Predictions of a model fitted to DFT for materials that may not exist.

compound, symmetry, theory, result
Cs2SiH5C5, C2/m, ML-r2SCAN+rVV10, gap to the next-higher conduction band 0.45 eV
CuZnIr₂Co₂Zr₂, P4̄m2, ML-r2SCAN, maximum sphere-projected spin moment 1.51 Bohr magnetons